Surrogate-model predictions

When a hydrogen interstitial beside phosphorus on the zirconium site in m-ZrO2 is calculated with ML-HSE06, the energy released by the reaction P_Zr(+1) + H_i(+1) → P_Zr–H_i(+2) is 0.56 eV.
We ran ML-HSE06 on Lu on Hf's site next to a vacancy of Hf in m-HfO2 and found that its binding energy (positive if they attract) (Lu_Hf(-1) + v_Hf(-2) → Lu_Hf–v_Hf(-3)) is -0.02 eV.
We ran ML-estimated HSE06 on Br on O's site next to Zn on In's site in bixbyite In2O3 and found that its binding energy for all-neutral constituents is 2.92 eV.